Crystal; Space group; System; Theory; Remark; (1+/0) donor level above the valence band [eV]
LiBrO4·3H2O; P63mc; C on O's site; ML-r2SCAN with HSE06 band edges; further charges may be stable; 2.86
NaPO₃NH₃; P6₃, #173; oxygen-site fluorine (F_O); ML-r2SCAN with HSE06 band edges; further charges may be stable; 4.76